Estimates for ideal, clean interfaces

{"formula": "orthorhombic Pd2B(101)/orthorhombic TlI(010)", "xc": "surrogate r2SCAN+rVV10", "remark": "this method failed a lab check: work of separation", "work of separation W_sep [J/m²]": 0.83}
{"formula": "hexagonal NbSe2(0001)/orthorhombic PtSi(100)", "xc": "surrogate r2SCAN+rVV10", "work of separation W_sep [J/m²]": 1.15}
{"formula": "rhombohedral CuInO2(11-20)/tetragonal SnO2(110)", "xc": "surrogate r2SCAN+rVV10", "work of separation W_sep [J/m²]": 1.71}
{"formula": "Bi(0001)/B-terminated VB2(0001)", "xc": "surrogate r2SCAN+rVV10", "remark": "this method has passed no lab check, and failed one on pairs that react", "work of separation W_sep [J/m²]": 0.9}
{"formula": "Tl(0001)/WB(112)", "xc": "surrogate r2SCAN+rVV10", "remark": "this method has passed no lab check, and failed one on pairs that react", "work of separation W_sep [J/m²]": 1.49}
{"formula": "P21/c SrNb2O6(101) on I-42d CuInSe2(101)", "xc": "surrogate r2SCAN+rVV10", "work of separation W_sep [J/m²]": 0.71}
{"formula": "hexagonal Cd(0001)/rhombohedral Ni3S2(01-12)", "xc": "surrogate r2SCAN+rVV10", "work of separation W_sep [J/m²]": 1.73}
{"formula": "Sb(0001)/graphite-type C(0001)", "xc": "surrogate r2SCAN+rVV10", "remark": "this method failed its lab check", "work of separation W_sep [J/m²]": 0.25}